Estimates for ideal, clean interfaces

estimated r2SCAN+rVV10 run on cubic SrPd₂(100) grown on B1 KI(100) (remark: this method failed a lab check: work of separation) finished: work per unit area to separate the interface into two free surfaces = 0.54 J/m²
estimated r2SCAN+rVV10 run on cubic Ir(110) grown on β-WP₂(010) finished: work per unit area to separate the interface into two free surfaces = 3.71 J/m²
estimated r2SCAN+rVV10 run on cubic CaO(100) grown on cubic SrS(100) finished: work per unit area to separate the interface into two free surfaces = 0.46 J/m²
estimated r2SCAN+rVV10 run on fcc Pd(111) grown on cubic BAs(110) (remark: this method failed a lab check: work of separation) finished: work per unit area to separate the interface into two free surfaces = 2.94 J/m²
estimated r2SCAN+rVV10 run on tetragonal BaO₂(001) grown on B1 KI(100) finished: work per unit area to separate the interface into two free surfaces = 0.26 J/m²
estimated r2SCAN+rVV10 run on Pm-3m TiIr3(110) on Fd-3m LaRu2(111) finished: work per unit area to separate the interface into two free surfaces = 3.8 J/m²
estimated r2SCAN+rVV10 run on rhombohedral PdCoO₂(0001) grown on orthorhombic PdF₄(100) (remark: this method failed a lab check: work of separation) finished: work per unit area to separate the interface into two free surfaces = 3.84 J/m²
estimated r2SCAN+rVV10 run on hexagonal Sr(101̄1) grown on tetragonal CuAl₂(110) finished: work per unit area to separate the interface into two free surfaces = 1.8 J/m²
estimated r2SCAN+rVV10 run on rhombohedral NiS(022̄1) grown on tetragonal TiAl(101) finished: work per unit area to separate the interface into two free surfaces = 3.12 J/m²
estimated r2SCAN+rVV10 run on B2 YAg(100) grown on tetragonal ZrO₂(100) (remark: this method failed a lab check: work of separation) finished: work per unit area to separate the interface into two free surfaces = 2.47 J/m²
estimated r2SCAN+rVV10 run on cubic LaSn₃(110) grown on NaCl-type NdS(100) finished: work per unit area to separate the interface into two free surfaces = 1.05 J/m²
estimated r2SCAN+rVV10 run on hexagonal Ta₄AlC₃(0001) grown on tetragonal BaO₂(001) (remark: this method failed a lab check: work of separation) finished: work per unit area to separate the interface into two free surfaces = 5.35 J/m²